{"formula": "NbPt2–F-terminated diamond(001) interface", "xc": "ML-r2SCAN with HSE06 band edges", "remark": "this method failed a lab check", "n-type barrier height [eV]": 1.03}
{"formula": "SiO2/HfO2 (amorphous, oxide dipole layer with Dy/Sn = 75/25)", "xc": "ML-r²SCAN", "remark": "a learned potential made the glass; this method failed a lab check; the HfO2 is largely crystalline", "threshold-voltage change (ΔVTH) [V]": -0.311}
{"formula": "crystalline HfTaN2 on top of amorphous HfO2, with 2 O/nm² at the interface", "xc": "ML-r²SCAN", "remark": "a learned potential made the glass; this method failed a lab check", "Φm,eff [eV]": 4.53}
{"formula": "SiO2–In2O3–Sc2O3 glass (78 mol% SiO2, 14 mol% In2O3, 7.9 mol% Sc2O3)", "xc": "ML-r2SCAN with HSE06's shift", "remark": "a learned potential made the glass; this method failed a lab check", "predicted Tauc bandgap Eg [eV]": 4.84}
{"formula": "AgCdBeBS4", "sg": "I-4", "case": "Ag vacancy, in the growth that favours it most", "xc": "ML-r2SCAN with HSE06 band edges", "remark": "further charges may be stable", "energy of defect formation with the Fermi level at the gap centre [eV]": -0.21}
{"formula": "Ca2DyNbO6", "sg": "P21/c, monoclinic", "xc": "ML-r²SCAN", "remark": "without LO-TO splitting", "highest Γ-point phonon frequency [1/cm]": 779}
{"formula": "LaIr5–6H-SiC(000-1) interface", "xc": "ML-r2SCAN with HSE06 band edges", "remark": "this method failed a lab check", "n-type barrier height [eV]": 0.84}
{"formula": "Hf2Rh5PdB", "sg": "Cm, monoclinic", "xc": "ML-r2SCAN, quasi-harmonic to first order", "r2SCAN-calculated average linear thermal expansivity at T = 300 K [ppm/K]": 8.2}
{"formula": "K3Li2Ti2F11", "sg": "Immm, orthorhombic", "xc": "ML-r2SCAN+U", "predicted band gap [eV]": 1.83}
{"formula": "cubic Cu3NbSe4(110)/orthorhombic Ag3PS4(110) junction", "xc": "ML-r2SCAN+rVV10", "remark": "this method failed a lab check", "ideal work of separation [J m⁻²]": 0.67}
{"formula": "Cs3Ca2I2Cl5", "sg": "I4/mmm", "case": "(001) surface", "xc": "ML-r²SCAN", "VBM depth below vacuum [eV]": 6.24}
{"formula": "Ni2In3–AlP(001) interface", "xc": "ML-r²SCAN", "interfacial energy [J m⁻²]": 1.11}
{"formula": "ZnBe3Te4", "sg": "P-43m", "case": "F on Te's site, in the growth that favours it most", "xc": "ML-r2SCAN with HSE06 band edges", "remark": "further charges may be stable", "energy of defect formation with the Fermi level at the gap centre [eV]": 2.60}
{"formula": "amorphous Sn69In25Zn6 oxide", "xc": "ML-r²SCAN", "remark": "a learned potential made the glass", "total dielectric constant (electronic + ionic)": 15.0}
{"formula": "Mg4AuBi(001) slab", "sg": "P4/mmm, tetragonal", "xc": "ML-GGA-PBEsol", "surface energy per unit area [J m⁻²]": 0.55}
{"formula": "KLuGeS3", "sg": "P21/m, monoclinic", "xc": "ML-HSE06+D3", "predicted band gap [eV]": 1.76}
{"formula": "β-Ga1.25Al0.75O3/β-Ga0.75Al1.25O3, coherently strained to (010)-oriented β-Al0.5In0.25Ga1.25O3", "xc": "an ML model of a dielectric-dependent hybrid with spin–orbit coupling", "remark": "this method failed a lab check", "valence band offset (first layer relative to the second layer) [eV]": 0.09}
{"formula": "Mg4SnB2(001) slab", "sg": "I4/mmm, tetragonal", "xc": "ML-r²SCAN", "WF [eV]": 4.02}
{"formula": "Sr2InNbO6", "sg": "C2/m", "case": "Nb on In's site", "xc": "ML-r2SCAN with HSE06 band edges", "remark": "further charges may be stable", "ε(-1/0) − Ev [eV]": 4.47}
{"formula": "SrNiSnO4", "sg": "Imma, orthorhombic", "case": "neutral O vacancy defect, O-rich", "xc": "ML-r²SCAN", "E_form [eV]": 3.98}
{"formula": "Ba8InGa2", "sg": "C2/m", "xc": "ML-r²SCAN", "shear modulus [GPa]": 8.9}
{"formula": "C15H12Br2O(010) slab", "sg": "Cc, monoclinic", "case": "from the bulk band edges", "xc": "ML-r2SCAN+rVV10", "VBM depth below vacuum [eV]": 5.50}
{"formula": "tetragonal K2HgO2(001) covered by cubic Rb2PbCl6(110)", "xc": "ML-r2SCAN+rVV10 with HSE06 band edges", "valence band offset (film relative to the substrate) [eV]": -1.67}
{"formula": "Zr2Pd2InSb(001) slab", "sg": "I-42d, tetragonal", "xc": "ML-r²SCAN", "surface energy per unit area [J m⁻²]": 1.70}